Machine-learning estimates, not calculations

ML-r²SCAN+rVV10 predicts that Pm-3m KMgF3(100) on Pnnm FeP2(101) has a work per unit area to separate the interface into two free surfaces of 0.55 J/m^2.

ML-r²SCAN+rVV10 predicts that Ni(001) bonded to Si$_2$N$_2$O(110) (remark: this method failed its lab check) has a reversible work per unit area to separate the interface into two free surfaces of 2.32 J/m^2.

ML-r²SCAN+rVV10 gives the Co$_2$MnSi(110)/V$_3$Ge(110) interface a work per unit area to separate the interface into two free surfaces of 4.72 J/m^2.

ML-r²SCAN+rVV10 gives the Dy(10-10)/Y$_2$BiO$_2$(101) interface a work per unit area to separate the interface into two free surfaces of 2.1 J/m^2.